These calculated values have been blurred a little, so none is exact.

The approximate hybrid DFT (HSE06) number for the metastable (0/+1) level relative to the valence band maximum of a titanium–nitrogen defect pair (Ti_{Hf}–N_{i}) in monoclinic hafnium dioxide (P2_1/c, #14) (remark: Ti_Hf–N_i can rearrange into a lower defect) is 3.0 eV.
The entry for Ta on Hf's site next to a vacancy of Hf in HfZrO4 (Pc, an ordered alloy) records the approximate hybrid DFT (HSE06) metastable (-3/-2) level relative to the valence band maximum as about 1.43 eV.
When a tin–zirconium defect pair (Sn_{Hf}–Zr_{Hf}) in monoclinic hafnium dioxide (P2_1/c, #14) is treated with approximate hybrid DFT (HSE06), the metastable (-1/0) level relative to the valence band maximum is about 4.3 eV.
In this work, the metastable (-1/0) level relative to the valence band maximum for a chlorine–sodium defect pair (Cl_{O}–Na_{Cu}) in cuprite dicopper oxide (remark: Cl_O–Na_Cu(-1) has rearranged away from the named sites) at the approximate hybrid DFT (HSE06) level is 1.5 eV.
For a vacancy–hydrogen defect pair (V_{N}–H_{i}) in h-boron nitride (P6_3/mmc, #194), we find the approximate DFT (r2SCAN) metastable (0/+1) level relative to the valence band maximum to be 0.64 eV.
Q: What is the approximate hybrid DFT (HSE06) metastable (0/+1) level relative to the valence band maximum for a carbon–hafnium defect pair (C_{Al}–Hf_{Al}) in α-aluminium oxide (remark: C_Al–Hf_Al(0) has rearranged away from the named sites)? A: 3.67 eV.
Result for a silicon–tantalum defect pair (Si_{Hf}–Ta_{Hf}) in ferroelectric orthorhombic hafnium dioxide, approximate DFT (r2SCAN) level, metastable (0/+1) level relative to the valence band maximum: about 3.7 eV.
We report the approximate DFT (r2SCAN) metastable (-3/-2) level relative to the valence band maximum for a vacancy–hydrogen defect pair (V_{La}–H_{i}) in hexagonal lanthanum(III) oxide (P-3m1, #164) as about 4.1 eV.
With the approximate hybrid DFT (HSE06) functional, the metastable (0/+1) level relative to the valence band maximum for P on Te's site next to a vacancy of Cd in zinc-blende CdTe (F-43m) (remark: the host may rearrange around P_Te–v_Cd(+1); the host may rearrange around P_Te–v_Cd(0); P_Te–v_Cd can rearrange into a lower defect) works out to about 1.10 eV.
For a carbon–tin defect pair (C_{O}–Sn_{Hf}) in monoclinic hafnium dioxide, approximate hybrid DFT (HSE06) gives the metastable (-1/0) level relative to the valence band maximum as 3.15 eV.
If you need the metastable (-2/-1) level relative to the valence band maximum for N on O's site next to interstitial H in theta-Al2O3 (C2/m), approximate hybrid DFT (HSE06) gives about 4.21 eV.
Here the metastable (-1/0) level relative to the valence band maximum for a carbon–vacancy defect pair (C_{N}–V_{Ga}) in wurtzite gallium(III) nitride (P6_3mc, #186) (remark: C_N–v_Ga(0) can rearrange into a lower defect; C_N–v_Ga can rearrange into a lower defect) is given by approximate hybrid DFT (HSE06) as about 2.34 eV.
This section concerns a tin–oxygen defect pair (Sn_{In}–O_{i}) in bixbyite indium sesquioxide, whose metastable (0/+1) level relative to the valence band maximum in approximate DFT (r2SCAN) is 1.28 eV.
The metastable (-2/-1) level relative to the valence band maximum for a silicon monovacancy (V_{Si}) in sinoite (disilicon dinitride oxide) (remark: the host may rearrange around v_Si(-2); v_Si can rearrange into a lower defect), according to approximate DFT (r2SCAN), is about 1.66 eV.
